Task: estimate the ML-hybrid DFT (HSE06) result for Al on Ba's site in BaSi7N10 [Pc] (remark: further charges may be stable).
Answer: (1+/0) thermodynamic transition level above the valence band edge 3.08 eV

Q: What does ML-HSE06 + SOC give for the Al₀.₈₁₂₅Ga₀.₁₈₇₅As/GaAs interface, (001) orientation, at the in-plane lattice constant of GaSb (remark: this method failed a lab check)?
A: The VBO (Al₀.₈₁₂₅Ga₀.₁₈₇₅As − GaAs) is -0.43 eV.

Q: What does ML-r2SCAN+rVV10 give for Ca₂Na₃F₇ [P4/mmm, no. 123]?
A: The bulk elastic modulus is 61 GPa.

Task: estimate the ML-DFT (r2SCAN) result for PtGa [C2/m].
Answer: estimated bandgap energy 0.00 eV